Machine-learning estimates, not calculations

Formula & Theory & Remark & Work of separation [J/m²] \\
\hline
MgAu(110)/ZrRu(100) & estimated r2SCAN+rVV10 & - & 3 \\
ScRh₃(111)/Sm(0001) & estimated r2SCAN+rVV10 & - & 3.64 \\
Pd₂Si(11-21)/TiGa₃(101) & estimated r2SCAN+rVV10 & - & 2.95 \\
Ni₂B(101)/BAs(110) & estimated r2SCAN+rVV10 & this method failed a lab check: work of separation & 2.47 \\
CaF₂(111)/CaMg₂As₂(10-11) & estimated r2SCAN+rVV10 & - & 0.47 \\
Fm-3m NaBr(110) on Fd-3m CoCr2O4(110) & estimated r2SCAN+rVV10 & - & 0.76 \\
TiB(101)/SrS₂(100) & estimated r2SCAN+rVV10 & this method failed a lab check: work of separation & 3.9 \\
Li(110)/Bi₂Ir₂O₇(110) & estimated r2SCAN+rVV10 & - & 2.96 \\
MoP₂(021)/SrMg₂N₂(0001) & estimated r2SCAN+rVV10 & this method failed a lab check: work of separation & 1.08 \\
TaON(111)/Bi₂OS₂(001) & estimated r2SCAN+rVV10 & - & 0.55 \\
Ta₂Si(101)/tetragonal MoO₂(001) & estimated r2SCAN+rVV10 & - & 3.27 \\
Cr₃Si(110)/AgInSe₂(101) & estimated r2SCAN+rVV10 & this method failed a lab check: work of separation & 2.77 \\
TiN(001) on MoC(10−11) (tungsten carbide structure) & estimated r2SCAN+rVV10 & this method has passed no lab check, and failed one on pairs that react & 2.37 \\
BaNbO₃(110)/NiSb(10-11) & estimated r2SCAN+rVV10 & - & 1.22 \\
Fm-3m Mg2Ge(111) on P63mc PbI2(0001) & estimated r2SCAN+rVV10 & - & 0.33 \\
MoN(10-10)/Ta(110) & estimated r2SCAN+rVV10 & - & 5.37 \\
BaAg₂(011)/Ti(0001) & estimated r2SCAN+rVV10 & - & 1.99 \\
P4/mmm PdHg(101) on Fm-3m BaF2(110) & estimated r2SCAN+rVV10 & this method failed a lab check: work of separation & 0.33 \\
NbTe₄(100)/CdTe(110) & estimated r2SCAN+rVV10 & this method failed a lab check: work of separation & 0.34 \\
CuGaSe₂(110)/CaTiO₃(001) & estimated r2SCAN+rVV10 & - & 0.98 \\
tetragonal MoO₂(001)/Ta₂Se(001) & estimated r2SCAN+rVV10 & - & 1.08 \\
R32 Ni3Se2(10-11) on Fm-3m LuS(100) & estimated r2SCAN+rVV10 & - & 1.59 \\
CoSn₂(100)/Ag(111) & estimated r2SCAN+rVV10 & - & 1.57 \\
La₂Hf₂O₇(110)/LaCrO₃(001) & estimated r2SCAN+rVV10 & - & 1.16 \\
Al(001)/B-terminated aluminium diboride-structured VB₂(0001) stack & estimated r2SCAN+rVV10 & this method has passed no lab check, and failed one on pairs that react & 2.98 \\
Mg(10-10)/ScNi₂(110) & estimated r2SCAN+rVV10 & - & 2.69 \\
TiRe(110)/RbLaS₂(10-11) & estimated r2SCAN+rVV10 & this method failed a lab check: work of separation & 1.64 \\
Im-3m K(110) on P6/mmm HfB2(0001) & estimated r2SCAN+rVV10 & - & 1.49 \\
Pmmn Ag3Sn(001) on C2/c LaNbO4(010) & estimated r2SCAN+rVV10 & this method failed a lab check: work of separation & 0.5 \\
TaO₂(101)/MgGeN₂(010) & estimated r2SCAN+rVV10 & this method failed a lab check: work of separation & 3.13 \\
Cu₆Sn₅(110)/Ni₃Se₂(10-11) & estimated r2SCAN+rVV10 & - & 1.19 \\
GaAs(111)A/CaZn₂As₂(0001) & estimated r2SCAN+rVV10 & - & 1.02 \\